1. ReO3 on Ge(001): ML-r2SCAN with HSE06 band edges (remark: this method failed a lab check) electron barrier 0.5 eV
2. Mo3Si on top of GaN(0001): ML-r2SCAN with HSE06 band edges (remark: this method failed a lab check) electron barrier 0.9 eV
3. RhSi on top of 6H-SiC(0001): ML-r2SCAN with HSE06 band edges (remark: this method failed a lab check) electron barrier 1.4 eV
4. YAg on top of 6H-SiC(0001): ML-r2SCAN with HSE06 band edges (remark: this method failed a lab check) electron barrier 1.1 eV